# Estimates from a network trained on simulations for materials that may not exist (not first-principles results)

When a neutral barium vacancy defect (VBa) in tetragonal TiZnBaSe4 (space group P4/nbm) (Ba-rich) is calculated with ML-r2SCAN+rVV10, the ΔE_f is 7.51 eV.
We ran ML-r2SCAN+rVV10 on cubic Na3AsSe3 (space group P2_13) and found that its modulus of elasticity in shear is 12.6 GPa.
When crystalline NbWC2 on a-ZrO2, interfacial oxygen 7 nm⁻² is calculated with ML-DFT-r2SCAN (remark: a learned potential made the glass), the work of separation with slabs frozen at the interface geometry is 2.63 J/m².
We ran ML-r2SCAN with HSE06 band edges on cobalt at the oxygen position (CoO) in cubic Na3SbO3 (space group I-43m) (remark: further charges may be stable) and found that its trap level E_t − E_v (0/-) is 3.07 eV.
When scheelite-type ZrGeO4(112) with a hexagonal BN(0001) overlayer is calculated with ML-r2SCAN+rVV10 (remark: this method failed a lab check), the work of separation per unit area is 0.37 J/m².
We ran ML-r2SCAN+rVV10 on the Al(110)–single-layer α-In2Se3 (octahedral In down) interface and found that its unrelaxed interfacial cleavage energy is 1.70 J/m².
We ran ML-DFT-r2SCAN on crystalline Hf3NbN4 on a-HfO2, interfacial oxygen 2 nm⁻² (remark: a learned potential made the glass) and found that its work of separation with slabs frozen at the interface geometry is 4.48 J/m².
When the Zr(0001)–single-layer WSe2 interface is calculated with ML-r2SCAN+rVV10 with HSE06 band edges (remark: this method failed a lab check), the Φ_Bn is 0.68 eV.
We ran ML-r2SCAN+rVV10 on the (001) surface of RhScSe3 (space group P21/m) (from the bulk band edges) and found that its ionization potential is 5.63 eV.
When the Fe(110)/Zr-ended orthorhombic perovskite-type SrZrO3(101) interface is calculated with ML-r2SCAN+rVV10 with HSE06 band edges, the Φ_Bn is 1.85 eV.
We ran an ML model of a dielectric-dependent hybrid + spin-orbit coupling on the interface of SrSn0.25Zr0.75O3 with BaGe0.5Zr0.5O3 (substrate: SrTiO3(001)) (remark: this method failed a lab check) and found that its band offset VBM(first layer) − VBM(second layer) is -0.19 eV.
We ran ML-DFT-HSE06 on an interstitial hydrogen atom (H_i) in rhombohedral In4HgAs4Se (space group R3m) (remark: further charges may be stable) and found that its trap level E_t − E_v (+/0) is 0.30 eV.
When the Nb(110)/C40-type NbSi2(0001) interface is calculated with ML-r2SCAN+rVV10 (remark: this method failed a lab check), the interface separation energy is 4.78 J/m².
When monoclinic Rh8NiGe (space group C2/m) is calculated with ML-DFT-PBEsol, the modulus of elasticity in shear is 120 GPa.
We ran ML-HSE06 + spin-orbit coupling on the interface of InAs with Al0.625Ga0.375As0.0625Sb0.9375 (substrate: In0.25Al0.75Sb(001)) (remark: this method failed a lab check) and found that its band offset VBM(first layer) − VBM(second layer) is -0.23 eV.
When the (100) surface of HgIn2O4 (space group Fd-3m) is calculated with ML-DFT-r2SCAN, the surface energy σ is 0.99 J/m².
When orthorhombic AuBF4 (space group Cmce) is calculated with ML-r2SCAN+rVV10, the predicted E_g is 1.89 eV.
When K3CoMn2F9 (space group P-3m1) is calculated with ML-r2SCAN+U, the hole effective mass m_p* is 15.5 m_0.
We ran ML-r2SCAN+rVV10 on P3121 Te(10-10) on P31c Si3N4(10-10) (remark: this method failed a lab check) and found that its work of separation per unit area is 1.05 J/m².
We ran ML-r2SCAN+rVV10 on triclinic In4Ra2Cs3SbSe4O8 (space group P-1) and found that its hole effective mass m_p* is 4.3 m_0.
When a rubidium vacancy defect (VRb) in orthorhombic Ca3Rb2Se4 (space group Fddd) is calculated with ML-DFT-HSE06 (remark: further charges may be stable), the trap level E_t − E_v (0/-) is 0.50 eV.
We ran ML-r2SCAN+rVV10 on C4H2Cl2As2 (space group P-1) and found that its formation energy is -0.10 eV/atom.
We ran ML-PBE0 on cubic PtTi3Ba6O14 (space group Fm-3m) and found that its optical dielectric constant is 4.70.
When triclinic Co3Te2As5Pd2W (space group P-1) is calculated with ML-r2SCAN+rVV10, the bulk elastic modulus is 128 GPa.